Estimates for ideal, clean interfaces

Crystal & Method & Remark & Result \\
\hline
TiAlN$_2$ (001) [rock salt (100)] deposited on FeSi (100) & ML-predicted r2SCAN+rVV10 & this method failed a lab check: work of separation & ideal work of separation (W$_{sep}$) 3.82 J m-2 \\
TiN(001) on SiC(10−10) (4H structure) & ML-predicted r2SCAN+rVV10 & this method failed its lab check & separation work 2.23 J m-2 \\
P-3m1 TiSe2(0001) on P-3m1 PtS2(0001) & ML-predicted r2SCAN+rVV10 & this method failed a lab check: work of separation & ideal work of separation (W$_{sep}$) 0.36 J m-2 \\
Ta (110) deposited on Ti$_8$Se$_3$ (20$\bar{1}$) & ML-predicted r2SCAN+rVV10 & - & ideal work of separation (W$_{sep}$) 4.19 J m-2 \\
NaCl (100) deposited on BaTe$_3$ (001) & ML-predicted r2SCAN+rVV10 & - & ideal work of separation (W$_{sep}$) 0.17 J m-2 \\
SmRh (100) deposited on InN (10$\bar{1}$0) & ML-predicted r2SCAN+rVV10 & this method failed a lab check: work of separation & ideal work of separation (W$_{sep}$) 3.03 J m-2 \\
Co$_2$FeGa (100) deposited on Li$_2$O (111) & ML-predicted r2SCAN+rVV10 & this method failed a lab check: work of separation & ideal work of separation (W$_{sep}$) 1.03 J m-2 \\
CuBSe$_2$ (101) deposited on InGaP$_2$ (112) [zincblende (110)] & ML-predicted r2SCAN+rVV10 & - & ideal work of separation (W$_{sep}$) 1.04 J m-2 \\